Crystal & Symmetry & Case & Method & Remark & Result \\
\hline
interface of InAlN (12.5% In) with Mg$_{0.375}$Cd$_{0.125}$Zn$_{0.5}$O on a (0001) Al$_{0.5}$Ga$_{0.5}$N substrate & - & - & ML-HSE06 + SOC & this method failed a lab check & electron barrier from the first layer into the second -0.86 eV \\
Ra3Cu2H8 & R-3m & - & ML-HSE06 & - & estimated band gap 2.64 eV \\
MnNi6Sn & P-6m2 & (11-22) surface & ML-r²SCAN & - & work function 4.45 eV \\
La-Mg-O-N glass (cation ratio La:Mg = 69:31, N/(N+O) = 0.5) & - & - & ML-r²SCAN & a learned potential made the glass & static dielectric constant 26.3 \\
Zr-Sr-O-N glass (cation ratio Zr:Sr = 97:3, N/(N+O) = 0.5) & - & - & ML-r²SCAN & a learned potential made the glass & static dielectric constant 29.1 \\
BeSe & F-43m & Be migration by the vacancy mechanism, charge: 2, path: the easiest & ML-r2SCAN on a learned potential's paths & - & migration barrier 1.67 eV \\
LiGdMo2O8 & P21 & (001) surface, from the bulk band edges & ML-r²SCAN & - & ionization energy 8.58 eV \\
trigonal WGaBiO6 & No. 149 & - & ML-DD-RSH-CAM with spin-orbit coupling & - & estimated band gap 2.92 eV \\
Pr$_{14}$TeP$_5$SeN$_5$ & P$\bar{4}$ & - & ML-r²SCAN & - & bulk modulus 85 GPa \\
Ni$_3$Co$_3$Ga$_5$Al$_5$Zr$_4$ & Cmc2$_1$ & - & ML-r²SCAN & - & plasma frequency 2.16 eV \\
Zr$_2$MgO$_5$(110) slab & Cmcm & from the bulk band edges & ML-HSE06 & - & ionization energy 7.66 eV \\
Ta$_2$FeS$_5$ & Cmcm & - & ML-r²SCAN & - & plasma frequency 0.68 eV \\
Tl$_3$Si$_2$Ag$_{12}$Pd$_{15}$Ru$_4$ & P$\bar{3}$ & - & ML-r²SCAN & - & plasma frequency 3.16 eV \\
interface of YInO$_3$ with SrZr$_{0.25}$Ti$_{0.75}$O$_3$ on a (001) PbSnO$_3$ substrate & - & - & an ML model of a dielectric-dependent hybrid + SOC & this method failed a lab check & electron barrier from the first layer into the second -1.16 eV \\
LaOBr(001) grown on AlF$_3$(0001) & - & - & ML-r2SCAN+rVV10 & this method failed a lab check & work of separation 0.35 J/m² \\
Zr-Al-Sc-O-N glass (cation ratio Zr:Al:Sc = 56:39:5, N/(N+O) = 0.09) & - & - & ML-HSE06 & a learned potential made the glass & estimated gap with tail states 4.21 eV \\
hexagonal W3CuEr3Ge2 & No. 189 & - & ML-r²SCAN & - & plasma energy in r2SCAN 2.65 eV \\
IrCoTiSc & F$\bar{4}$3m & - & ML-r²SCAN & - & estimated band gap 0.00 eV \\
NiSc on amorphous HfSiO4 with 4.5 O/nm² between them & - & - & ML-r²SCAN & a learned potential made the glass; this method failed a lab check & effective work function 3.88 eV \\
Zn$_5$Ti$_6$Si & Pmmn & - & ML-r²SCAN & - & estimated band gap 0.00 eV \\
Rb$_4$As$_2$Se$_7$ & P$\bar{3}$m1 & - & ML-HSE06 & without LO-TO splitting & highest zone-center phonon 332 cm⁻¹ \\
amorphous Si41Mg38Al14Ti7 oxide & - & - & ML-r²SCAN & a learned potential made the glass & formation energy -2.98 eV/atom \\
glassy W–Nb–B (56 at.% W, 24 at.% Nb and 20 at.% B) & - & - & ML-r²SCAN & a learned potential made the glass & density 14.39 g/cm³ \\
NaTaN2 & P41212 & Na vacancy, in the growth that favours it most & ML-r2SCAN with HSE06 band edges & further charges may be stable & formation energy with Fermi level in mid gap 1.74 eV \\